Estimated by a model fitted to DFT

With ML-estimated r2SCAN+rVV10, we obtain for Bi2Al4O9(100) on top of LaInO3(100) a W_sep of 0.6 J/m^2.
With ML-estimated r2SCAN+rVV10, we obtain for PrMg(100) on top of LiPb(10-11) a W_sep of 1.7 J/m^2.
With ML-estimated r2SCAN+rVV10, we obtain for KMgF3(100) on top of Sb2S3(101) a W_sep of 0.3 J/m^2.
With ML-estimated r2SCAN+rVV10, we obtain for Pnma Ni2Si(001) on P63/mmc Pr(0001) a W_sep of 3.4 J/m^2.
Calculations on I4/mmm Rb2CaH4(001) on P-3m1 ZrSe2(0001) with ML-estimated r2SCAN+rVV10 yield a W_sep of 0.2 J/m^2.
Calculations on Pm(0001) on top of Ni2B(110) with ML-estimated r2SCAN+rVV10 yield a W_sep of 3.9 J/m^2.
Calculations on Ti2AlN(0001) on top of cubic ZnS(100) with ML-estimated r2SCAN+rVV10 (remark: this method failed a lab check: work of separation) yield a W_sep of 2.9 J/m^2.
With ML-estimated r2SCAN+rVV10, we obtain for I4/mmm ZrAl3(001) on I4/mcm CuAl2(110) a W_sep of 2.5 J/m^2.
Calculations on ScPt(110) on top of MgGeAs2(110) with ML-estimated r2SCAN+rVV10 (remark: this method failed a lab check: work of separation) yield a W_sep of 1.9 J/m^2.
Calculations on Bi3Se4(0001) on top of hexagonal Si3N4(0001) with ML-estimated r2SCAN+rVV10 (remark: this method failed a lab check: work of separation) yield a W_sep of 1 J/m^2.
Calculations on SrMg(100) on top of CoGe(110) with ML-estimated r2SCAN+rVV10 yield a W_sep of 2.5 J/m^2.
Calculations on Mo(111) on top of HfW2(100) with ML-estimated r2SCAN+rVV10 yield a W_sep of 5 J/m^2.